* ZrCoC (P-62m): ML-r²SCAN bulk modulus (K) 232 GPa
* Sr3Ga8Ge4 (Amm2): ML-r²SCAN bulk modulus (K) 54 GPa
* U4Cu3S8 (R3m): ML-r²SCAN bulk modulus (K) 76 GPa
* Sr2Pd3PtSn4 (P-4m2): ML-r²SCAN bulk modulus (K) 82 GPa
* BaTl (Pm-3m): ML-r²SCAN bulk modulus (K) 25 GPa
* Zr2VBi (P4/mmm): ML-r²SCAN bulk modulus (K) 97 GPa
* La6Zn4Pd14PtRh6 (Im-3m): ML-r²SCAN bulk modulus (K) 133 GPa
* SnW(PO4)2 (C2/m): ML-r²SCAN+U bulk modulus (K) 59 GPa